These calculated values have been blurred a little, so none is exact.

At the approximate r2SCAN (VASP, on a learned potential's structure, cutoff ev: 450, grain ang: 13, mesh ang: 32, relaxed ang: 9, semicore: True) level, the E_seg per defect for Σ7(123) Mo GB (form 2) + C_i (site 1) + C_Mo (tight site) is -2.18 eV.
For a Σ5(210) Cu grain boundary with Si at both interstitial site 1 and the tight substitutional site, we find the approximate r2SCAN (Ansatz, relaxing) E_seg per defect to be about -0.1 eV.
The value we adopt for the approximate DFT (r2SCAN) E_seg per defect of a (11-22) GB in Ru missing one atom each at its spacious site and its tight site is -1.9 eV.
The E_seg per defect that approximate r2SCAN (Ansatz, on a learned potential's structure, mesh ang: 32) assigns to a Σ11(332) grain boundary in Rh with C at interstitial site 1 (2-fold supercell) is -0.5 eV.
Note that the approximate r2SCAN (VASP, on a learned potential's structure, cutoff ev: 450, mesh ang: 32, semicore: True) E_seg per defect for a Σ = 7 (123) CSL boundary in rhodium with H in interstice 1, P in interstice 3, the loose-site Rh atom replaced by H and the tight-site Rh atom replaced by S is -0.8 eV.
For a Σ19(116) grain boundary in Cu with C in hole 1 and C in hole 3 and C for its roomy atom, approximate DFT (r2SCAN) gives the E_seg per defect as about -1.16 eV.
For a Σ9(221) grain boundary in Cu with C at interstitial sites 2 and 3 and substitutional C at the loose site, we find the approximate r2SCAN (Ansatz, relaxing) E_seg per defect to be about -1.13 eV.
For a Ru (10-15) GB with O segregated to interstice 2, S to the expanded substitutional site and C to the compressed substitutional site, approximate DFT (r2SCAN) gives the E_seg per defect as about -1.39 eV.
For a system consisting of a Σ13(320) Cu grain boundary with S at interstitial site 1 and S substituted at the loose site, the approximate r2SCAN (Ansatz, on a learned potential's structure, mesh ang: 32) E_seg per defect is -1.11 eV.
Entry for a Σ11(113) grain boundary in cobalt with phosphorus replacing the host atom at the small-volume site: approximate r2SCAN (Ansatz, mesh ang: 32) E_seg per defect = about -0.31 eV.
For a (11-23) Ru GB with S solute in interstitial void 2, approximate r2SCAN (Ansatz, on a learned potential's structure, grain ang: 15, mesh ang: 32, relaxed ang: 10) gives the E_seg per defect as -2.54 eV.
